Surrogate-model predictions

Crystal	Symmetry	Case	Theory	Remark	Result
4H-SiC	-	vacant C site next to Si at a site normally held by C	ML-HSE06	shallow levels aren't counted	transition level above valence band (+2/+1) 1.49 eV
GeO2	P3121	B migration by the interstitial mechanism, α-quartz, charge +1	surrogate r2SCAN	-	activation energy for migration 1.69 eV
zircon, ZrSiO4	-	sodium atom occupying a silicon site next to tungsten at a silicon site	ML-HSE06	shallow levels aren't counted	E(-1/-2) − E_VBM 4.43 eV
2H-WS2	P63/mmc	Cl on the S sublattice and Ti occupying one W site on neighbouring sites	ML-predicted HSE06	shallow levels aren't counted	transition level for 0/-1 relative to the VBM 0.16 eV
rock-salt MgO	-	Nb_Mg substitutional defect as a nearest neighbour of Re substituting for Mg	estimated HSE06	-	binding energy (positive if they attract) (Nb_Mg(+2) + Re_Mg(+2) → Nb_Mg–Re_Mg(+4)) -1.36 eV
β-Ga2O3	-	I_O-Zn_Ga pair	ML-estimated HSE06	-	binding energy (positive if they attract) (Fermi level at mid-gap) 0.94 eV
C	-	-2 state of mobile interstitial S, diamond-cubic	ML-predicted r2SCAN	-	energy barrier for diffusion (excluding formation) 3.98 eV
A-type La2O3	-	Li on La's site next to interstitial H	estimated HSE06	shallow levels aren't counted	ε(+1/-1) − E_V 1.18 eV
zinc-blende ZnSe	-	Cr atom at an interstitial site in the +2 charge state	ML-predicted HSE06	-	diffusion barrier 0.72 eV
cubic BAs	F-43m	extra H atom between lattice sites paired with one Nb atom in place of a host B atom at nearest-neighbour distance	ML-estimated HSE06	shallow levels aren't counted	transition level for 0/-1 relative to the VBM 1.69 eV
C54 TiSi2	-	vacancy-mediated H_Si (V_Si partner)	ML-estimated r2SCAN	-	diffusion barrier 0.72 eV
In2O3	-	+2 state of diffusing Re interstitials, bixbyite	ML-predicted r2SCAN	-	rate-limiting migration barrier 1.73 eV
rhombohedral LaAlO3	R-3c	first-neighbour pair formed by Nb substituting for Al and Cl at an interstitial site	ML-predicted HSE06	-	association energy for Nb_Al(+2) + Cl_i(+1) → Nb_Al–Cl_i(+3) 0.02 eV
wurtzite GaN	-	Na_Ga-Sc_Ga complex	ML-predicted HSE06	shallow levels aren't counted	+1/0 level below the conduction band minimum 3.12 eV
HfSiO4	I41/amd	nearest-neighbour pair of Mg occupying one Hf site and the Sn_Si substitutional defect	ML-estimated HSE06	shallow levels aren't counted	0/-1 level relative to the VBM 0.98 eV
Ti	P63/mmc	vacancy-mediated C_Ti (V_Ti partner), hcp	ML-estimated r2SCAN	-	energy barrier for diffusion (excluding formation) 1.51 eV
zinc-blende GaP	-	defect pair of magnesium replacing gallium and vanadium in an interstitial position	surrogate HSE06 hybrid DFT	shallow levels aren't counted	transition level below conduction band (+1/0) 1.2 eV
silicon	-	complex of oxygen at a silicon site and tungsten at a silicon site	ML-predicted HSE06	-	complex binding energy for total charge -1 2.2 eV
wurtzite ZnO	-	complex of a Ga atom occupying a Zn site and Ta replacing a Zn atom	ML-estimated HSE06	-	E_B (neutral) -0.48 eV
anatase TiO2	-	one F atom in an interstitial position next to the Re-on-Ti substitution	ML-estimated HSE06	-	pair binding energy at total charge +1 0.18 eV
InGaZnO4	P2/m	nearest-neighbor pair of gallium at a zinc site and a beryllium atom occupying an indium site, an ordered alloy	ML-estimated HSE06	shallow levels aren't counted	+2/+1 thermodynamic level (from VBM) 0.07 eV
β-Si3N4	-	Ta on Si's site next to Y on Si's site	ML-estimated HSE06	-	energy lowering upon pairing, Ta_Si(+1) + Y_Si(0) → Ta_Si–Y_Si(+1) 0.4 eV
romarchite (stannous oxide)	-	complex of substitutional In on the Sn site and the vanadium interstitial	surrogate hybrid DFT (HSE06)	-	association energy (neutral defects, isolated defects minus complex) 1.3 eV
GaSb	F-43m	+1 state of the interstitial Sn atom, zinc-blende	ML-r2SCAN	-	activation energy for migration 1.02 eV